Properties predicted by machine learning for known or invented materials (not calculations).

Within ML-r²SCAN+rVV10 with HSE06 band edges, the hexagonal Ti(0001)/cubic Rb2O(111) interface (remark: this method failed a lab check) is found to have an electron barrier of 2.09 eV.
Within ML-hybrid DFT (HSE06), La vacancy in La2MoO6 (P-3) (remark: further charges may be stable) is found to have a transition level above valence band (+1/0) of 1.63 eV.
Within ML-r²SCAN, from the Fermi surface, InRu3Sc2 (Cmmm) is found to have a mean plasma frequency of 5.00 eV.
PbHfO3/PbTiO3 on PbHfO3(001) was studied in an ML model of a dielectric-dependent hybrid + SOC (remark: this method failed a lab check), where its hole barrier from the first layer into the second equals -0.21 eV.
Within ML-DFT (r2SCAN), Cu4GeO4Sr(100) (I-4m2) is found to have an ionization energy of 4.28 eV.
the Ga0.5In0.5P/AlAs heterojunction on a (001) In0.375Ga0.625As substrate was studied in ML-HSE06 + SOC (remark: this method failed a lab check), where its hole barrier from the first layer into the second equals 0.12 eV.
Within an ML model of a learned potential, amorphous Mg63Si37 oxynitride with 19% N is found to have a density of 2.82 g/cm³.
Within ML-HSE06 + SOC, the Ga0.75Al0.25P/Ga0.625Al0.375P heterojunction on a (110) AlAs0.6875Sb0.3125 substrate (remark: this method failed a lab check) is found to have a hole barrier from the first layer into the second of 0.07 eV.
Within ML-r²SCAN+rVV10, melt-quenched amorphous TiO2-Ta2O5-SiO2 (molar ratio 75.2:21.2:3.6) (remark: a learned potential made the glass) is found to have a formation energy of -3.17 eV/atom.
In6La5Sr (Immm) was studied in ML-DFT (r2SCAN), where its shear modulus equals 19.9 GPa.
Within ML-DFT (r2SCAN), NiPtIrO6 (P-31c) is found to have an estimated band gap of 0.00 eV.
the crystalline TaWN2/a-Al2O3 interface was studied in ML-DFT (r2SCAN) (remark: a learned potential made the glass; this method failed a lab check), where its effective work function equals 4.83 eV.